Rough figures, taken from calculations and perturbed at random.

Our approximate r²SCAN+rVV10 with HSE06 band edges estimate of the conduction band offset ΔEc (positive if lower in RuAs2) for rhombohedral MoS2 (0001) on top of orthorhombic RuAs2 (001) is about 0.21 eV.
Method: approximate r²SCAN+rVV10 with HSE06 band edges; property: valence band offset ΔEv (positive if lower in MoTeSe); structure: monolayer MoTeSe stacked on monolayer ZrSSe (remark: this method failed a lab check: barrier for holes); value: -0.2 eV.
In the case of Bi incorporated on the N sublattice at the AlN-on-GaN(0001) interface (2.85×10¹⁴ per cm²), the energy of segregation to the interface from within GaN from approximate DFT-HSE06 is about 0.0 eV.
Density functional theory with approximate DFT-HSE06 puts the transition level (2+/0) below Ec for Mg on Ti's site next to a vacancy of O in rutile TiO2 (P42/mnm) (remark: sensitive to the host's soft mode; the host may rearrange around Mg_Ti–v_O(+2)) at about 2.7 eV.
Checked the approximate DFT-r2SCAN GB segregation energy at the energetically preferred site for O in Pd at 750 K and got -0.8 eV.
For the H_i–Nb_Hf complex in monoclinic HfO2, approximate PBE0 gives the acceptor level (0/-) above Ev as about 4.87 eV.
The approximate DFT-HSE06 energy of the highest saddle point for an impurity jump for the carbon–vacancy pair moving on the oxygen sublattice in bixbyite In2O3 (Ia-3, neutral) (remark: r2SCAN's barrier changed by -0.36 eV from the smaller supercell to the larger, so it may not be converged in the cell's size) is 2.34 eV.
Within the approximate r²SCAN (Ansatz, on a learned potential's structure, coarse mesh) approximation, the ΔE_seg per defect for a Σ9(221) grain boundary in Cu with C in hole 1 and C in hole 3 and O for its roomy atom and S for its tight atom takes the value -0.7 eV.
With the approximate DFT-HSE06 functional, the binding energy (neutral pair from neutral constituents, energy released on pairing) for the Sn_Hf–Mg_Hf complex in monoclinic HfO2 works out to about -0.14 eV.
Within the approximate r²SCAN+rVV10 approximation, the interfacial cleavage energy for a film of CuZn (110) on W2C (111) takes the value 2.45 J m⁻².
If you need the transition level (+/-) above Ev for the H_i–La_Al complex in alpha-Al2O3, approximate DFT-r2SCAN gives about 4.85 eV.
Question: For the Sn_Ge–Bi_Ge complex in diamond-cubic Ge, what is the lowest energy found at a separation of 5.68 Å relative to the nearest-neighbor pair (charge state +1) in approximate DFT-r2SCAN? Answer: 0.3 eV.
For the electron Schottky barrier of P-421c Pd4S(110) on F-43m AlSb(110) (remark: this method failed a lab check: a barrier's change between two metals on one substrate), approximate r²SCAN+rVV10 with HSE06 band edges yields about 1.0 eV.
The GB segregation energy at the energetically preferred site obtained with approximate DFT-r2SCAN for S in Pt at 850 K is -1.7 eV.
For migration of the cobalt interstitial in rhombohedral LiTaO3 (R3c, +1 charge state, unpaired electrons: 2), the migration barrier within the (0 0 1) plane expected from approximate DFT-r2SCAN is 1.58 eV.
